These calculated values have been blurred a little, so none is exact.

For reference, the approximate r²SCAN highest saddle-point energy for solute jumps for v$_{\mathrm{Y}}$-mediated In$_{\mathrm{Y}}$ diffusion in YOF (yttrium oxyfluoride) (R$\bar{3}$m, rhombohedral, triply negative) is about 1.5 eV.
For Si_Al, Si_Ga or Si_In at the In$_{0.5}$Al$_{0.5}$P/In$_{0.5}$Ga$_{0.5}$P(001) interface (1.55×10¹⁴/cm²), the E$_{seg}$ (relative to bulk In$_{0.5}$Ga$_{0.5}$P) at the approximate HSE level of theory is -0.06 eV.
Note that the approximate r2SCAN+rVV10 with HSE06 band edges valence band offset ΔE$_v$ (positive if lower in HfPdSn) for an I4$_1$/amd YPO$_4$(100)/F$\bar{4}$3m HfPdSn(110) stack is about -4.41 eV.
This section concerns v$_{\mathrm{Ir}}$-mediated Cr$_{\mathrm{Ir}}$ diffusion in Ir (iridium) (Fm$\bar{3}$m, fcc), whose diffusional activation energy in approximate r²SCAN is 4.80 eV.
Approximate HSE acceptor ionization energy (0/1−) for v$_{\mathrm{Al}}$ in wurtzite aluminum nitride (remark: v_Al can rearrange into a lower defect): 2.33 eV.
Question: For Si vacancy in Si2N2O (Cmc21) (remark: a lower state of v_Si(+1) may be missing; v_Si can rearrange into a lower defect), what is the (1+/0) donor level above the valence band in approximate HSE? Answer: about 1.6 eV.
Estimated mean segregation energy ΔE$_{seg}$ per point defect for a (10$\bar{1}$2) GB in Ru with interstitial C at site 2 and O substituting for Ru at the compressed site (approximate r²SCAN): about -1.3 eV.
Based on approximate r²SCAN, the upper-bound estimate of the three-dimensional migration energy barrier for migration of the Ta interstitial in Al$_2$O$_3$ (aluminum oxide) (R$\bar{3}$c, corundum, doubly positive, unpaired electrons: 1) is estimated at 3.4 eV.
Our approximate PBE0 estimate of the E$_b$ for (N$_{\mathrm{O}}$–Si$_{\mathrm{Ge}}$)′ from N$_{\mathrm{O}}$′ + Si$_{\mathrm{Ge}}^{×}$ (positive if bound) for the Si$_{\mathrm{Ge}}$-N$_{\mathrm{O}}$ complex in rutile germania (P4$_2$/mnm) is -0.35 eV.
